Surrogate-model predictions for known or invented materials.

Zr2WB2 (#166) by ML-r²SCAN => lightness (L*) 76
Ti3Tc2Ga (#123) by ML-r²SCAN => θD 441 K